Estimated by a model fitted to DFT

## Cmcm ScGe(001) on P-4m2 HgCdTe2(100) [zincblende (110)]
ML-predicted r2SCAN+rVV10 results
remark: this method failed a lab check: work of separation
work of separation: 1.05 J/m²

## Pm-3m ScAl3(100) on C2/c Ba2ZnO3(001)
ML-predicted r2SCAN+rVV10 results
remark: this method failed a lab check: work of separation
work of separation: 1.3 J/m²

## CuZn(110) on LaScO3(001)
ML-predicted r2SCAN+rVV10 results
remark: this method failed a lab check: a work of adhesion's change between two substrates
work of separation: 1.05 J/m²

## film of γ′-Cu3Al(100) on orthorhombic Al4CO4(110)
ML-predicted r2SCAN+rVV10 results
remark: this method failed a lab check: work of separation
work of separation: 1 J/m²

## film of fluorite-type NiSi2(111) on rhombohedral YOF(0001)
ML-predicted r2SCAN+rVV10 results
remark: this method failed a lab check: work of separation
work of separation: 0.39 J/m²

## film of orthorhombic ZrPtGe(001) on cubic BaSnO3(100)
ML-predicted r2SCAN+rVV10 results
remark: this method failed a lab check: work of separation
work of separation: 2.15 J/m²

## film of cubic Fe3O4(110) on hexagonal TiB2(10-11)
ML-predicted r2SCAN+rVV10 results
work of separation: 3.18 J/m²

## film of anti-ThCr2Si2-type La2BiO2(101) on hexagonal Mg(0001)
ML-predicted r2SCAN+rVV10 results
work of separation: 1.19 J/m²